Machine-learning estimates, not calculations

A-La2O3, Ge_La-Co_i complex; surrogate HSE06; energy lowering upon pairing, Ge_La(+1) + Co_i(+2) → Ge_La–Co_i(+3): 0.37 eV
zinc-blende GaAs (F-43m), complex of a Cl atom occupying an As site and Sr replacing a Ga atom; ML-estimated HSE06; binding energy (Fermi level at the valence band's top): 1.27 eV